Surrogate-model predictions

## Pt(111)/NbIr₃(100) junction
ML-estimated r2SCAN+rVV10 results
interfacial work of separation: 5.67 J/m²

## FeCo(110)/α-W(100) junction
ML-estimated r2SCAN+rVV10 results
interfacial work of separation: 5.13 J/m²